Surrogate-model predictions

1. baddeleyite (ZrO2), extra, interstitial hydrogen atom beside indium substituting for zirconium: ML-estimated HSE06 binding energy (positive if they attract) (In_Zr(-1) + H_i(+1) → In_Zr–H_i(0)) 0.46 eV
2. HfZrO4 (Pc), Fe_Hf-Y_Zr pair, an ordered alloy: ML-estimated HSE06 (remark: shallow levels aren't counted) +1/0 level relative to the VBM 0.65 eV
3. wurtzite AlN (P63mc), V_Al-C_i pair: estimated HSE06 neutral binding energy 6.05 eV
4. rutile TiO2, Fe-on-Ti substitution directly beside one Ni atom in place of a host Ti atom: ML-predicted HSE06 (remark: shallow levels aren't counted) -1/-2 thermodynamic level (from VBM) 1.04 eV
5. bixbyite In2O3 (Ia-3), nearest-neighbor pair of P substituting for O and substitutional Cd on the In sublattice: surrogate HSE06 fixed-charge binding energy for Cd_In(-1) + P_O(0) → Cd_In–P_O(-1) 0.51 eV
6. β-Ga2O3, nearest-neighbour pair of Be occupying one Ga site and an extra Cr atom between lattice sites: surrogate HSE06 (remark: shallow levels aren't counted) +1/0 thermodynamic level (from VBM) 3.45 eV
7. ferroelectric orthorhombic HfO2, Lu substituting for Hf immediately neighbouring Be occupying one Hf site: ML-HSE06 (remark: shallow levels aren't counted) +1/0 level relative to the VBM 0.76 eV
8. CuAu-type InGaAs2, single K interstitial as a nearest neighbour of W occupying one Ga site, an ordered alloy: surrogate HSE06 binding energy at E_F = mid-gap -0.2 eV